Estimated by a model fitted to DFT

{"formula": "c-BAs", "case": "Ca on B's site next to Sn on B's site", "xc": "surrogate HSE06", "remark": "shallow levels aren't counted", "+1/0 charge-state transition energy above the VBM [eV]": 0.34}
{"formula": "hexagonal La2O3", "sg": "P-3m1", "case": "nearest-neighbor pair of an oxygen vacancy and an As_O substitution", "xc": "ML-HSE06", "remark": "shallow levels aren't counted", "position of the +5/+3 level above the VBM [eV]": 1.79}